Machine-learning estimates, not calculations

{"formula": "CuAlTe2 (103)/GaSb (110)", "xc": "ML-estimated r2SCAN+rVV10", "separation work [J/m2]": 0.7}
{"formula": "Pt3Te4 (0001)/rhombohedral GeTe (11-20)", "xc": "ML-estimated r2SCAN+rVV10", "remark": "this method failed a lab check: work of separation", "separation work [J/m2]": 0.44}
{"formula": "Mo2GaC (0001)/Mg (0001)", "xc": "ML-estimated r2SCAN+rVV10", "separation work [J/m2]": 3.53}
{"formula": "Pa (110)/TaP (001)", "xc": "ML-estimated r2SCAN+rVV10", "separation work [J/m2]": 4.69}
{"formula": "Cu3Au (100)/NbIr (100)", "xc": "ML-estimated r2SCAN+rVV10", "separation work [J/m2]": 3.82}
{"formula": "Fm-3m Co2FeAl(100) on I4/mmm Sr3Ti2O7(001)", "xc": "ML-estimated r2SCAN+rVV10", "remark": "this method failed a lab check: work of separation", "separation work [J/m2]": 0.86}
{"formula": "Pnma BiF3(100) on Fm-3m SnTe(100)", "xc": "ML-estimated r2SCAN+rVV10", "separation work [J/m2]": 0.42}
{"formula": "Hf5Si3 (10-10)/BeS (110)", "xc": "ML-estimated r2SCAN+rVV10", "remark": "this method failed a lab check: work of separation", "separation work [J/m2]": 1.6}
{"formula": "LiPd (10-10)/RbLuSe2 (10-14)", "xc": "ML-estimated r2SCAN+rVV10", "remark": "this method failed a lab check: work of separation", "separation work [J/m2]": 1.2}
{"formula": "Li2O (111)/Li3P (0001)", "xc": "ML-estimated r2SCAN+rVV10", "separation work [J/m2]": 0.62}
{"formula": "ThTe (111)/Mo3Si (110)", "xc": "ML-estimated r2SCAN+rVV10", "separation work [J/m2]": 3.45}
{"formula": "NiSb2 (101)/Al (100)", "xc": "ML-estimated r2SCAN+rVV10", "separation work [J/m2]": 1.48}
{"formula": "bcc W (110)/BiFeO3 (11-20)", "xc": "ML-estimated r2SCAN+rVV10", "remark": "this method failed a lab check: work of separation", "separation work [J/m2]": 3.27}
{"formula": "CuScO2 (10-10)/Ho2O2Se (0001)", "xc": "ML-estimated r2SCAN+rVV10", "separation work [J/m2]": 1.16}
{"formula": "Cu (001) coating on rock salt-structured CaO (110)", "xc": "ML-estimated r2SCAN+rVV10", "remark": "this method failed a lab check: a work of adhesion's change between two substrates", "ideal work of separation (W_sep) [J/m2]": 1.64}
{"formula": "I-42m Cu2ZnSiTe4(110) on Fd-3m Ge(110)", "xc": "ML-estimated r2SCAN+rVV10", "separation work [J/m2]": 1.08}
{"formula": "Na(110) on KTaO3(110) (cubic perovskite structure)", "xc": "ML-estimated r2SCAN+rVV10", "remark": "this method failed a lab check: a work of adhesion's change between two substrates", "ideal work of separation (W_sep) [J/m2]": 0.81}
{"formula": "Fm-3m Ag(111) on Fd-3m Bi2Ru2O7(110)", "xc": "ML-estimated r2SCAN+rVV10", "separation work [J/m2]": 1.36}
{"formula": "VIr3 (110)/orthorhombic BiVO4 (010)", "xc": "ML-estimated r2SCAN+rVV10", "remark": "this method failed a lab check: work of separation", "separation work [J/m2]": 1.85}
{"formula": "RbF (100)/SrHfO3 (010)", "xc": "ML-estimated r2SCAN+rVV10", "separation work [J/m2]": 1.76}
{"formula": "Fm-3m Cu(111) on Pnma BaBr2(100)", "xc": "ML-estimated r2SCAN+rVV10", "remark": "this method failed a lab check: work of separation", "separation work [J/m2]": 0.5}
{"formula": "Sc (0001) coating on rutile-structured ZnF2 (110)", "xc": "ML-estimated r2SCAN+rVV10", "remark": "this method failed a lab check: a work of adhesion's change between two substrates", "ideal work of separation (W_sep) [J/m2]": 3.04}
{"formula": "LiH (100)/MnTe (10-10)", "xc": "ML-estimated r2SCAN+rVV10", "separation work [J/m2]": 0.31}
{"formula": "Sm (0001)/ZnSiAs2 (101)", "xc": "ML-estimated r2SCAN+rVV10", "remark": "this method failed a lab check: work of separation", "separation work [J/m2]": 1.87}